Approximate values from a learned model for real and hypothetical materials (not simulated directly):

Calculations on Al-P-Co glass (45 at.% P and 5 at.% Co, balance Al) with ML-DFT-r2SCAN (remark: a learned potential made the glass; the modulus is about 15% above a fully relaxed glass's) yield a Young's modulus of 86 GPa.